formula & symmetry & case & method & remark & formation energy with Fermi level in mid gap [eV] \\
\hline
NiBaO2 & Cmcm, no. 63 & B_Ba, in the growth environment that most promotes this defect & ML-r2SCAN with HSE06 band edges & further charges may be stable & 3.4 \\